The numbers that follow are not calculations or measurements: all are machine-learned estimates of what the specified method would give. Some random noise has been added.

Within the ML-estimated HSE06 approximation, the pair binding energy (energy of the isolated neutral defects minus that of the neutral pair) for a defect pair in BN (P63/mmc) with an interstitial B atom next to Si at a site normally held by B takes the value 3.1 eV.
If you need the defect-pair binding energy (all species neutral, positive for attraction) for the Al-on-W substitution immediately neighbouring the C_i defect in WS2 (P63/mmc), ML-estimated HSE06 gives 2.0 eV.
Modelling the nearest-neighbour pair of a single Nb interstitial and the Ag_i defect in SnO (P4/nmm) (remark: all defects neutral) with ML-estimated HSE06, one finds that the defect-defect binding energy is 0.5 eV.
ML-estimated HSE06 predicts the neutral-state binding energy for an extra N atom between lattice sites as a nearest neighbour of an interstitial Li atom in Y2O3 (Ia-3) to be 4.01 eV.
For the pair binding energy of In substituting for Ti paired with the Ta interstitial at nearest-neighbour distance in TiO2 (P42/mnm) (remark: all defects neutral), ML-estimated HSE06 yields 3.46 eV.
The table lists the ML-estimated HSE06 binding energy (drop in energy from two distant neutral defects to one neutral pair) for the Al interstitial and a single C atom replacing N side by side in Si3N4 (P63/m) as about 4.48 eV.
